Task: estimate the ML-r2SCAN+rVV10 result for orthorhombic Co3 Ge11 Ni2 Pt18 (space group Pca21).
Answer: E_coh 5.64 eV/atom